Estimates for ideal, clean interfaces

When an Ag(100)/CuAlSe2(103) junction is calculated with ML-predicted r2SCAN+rVV10 (remark: this method failed a lab check: work of separation), the work of separation is 1.04 J/m².